| Formula | Symmetry | Functional | Result |
|---|---|---|---|
| LiInGaAgTe$_2$Se$_2$ | I$\bar{4}$ | ML-evGW0 | predicted band gap 2.21 eV |
| (010)-oriented MnZn$_4$ surface | Fmmm | ML-r2SCAN meta-GGA | work function 4.36 eV |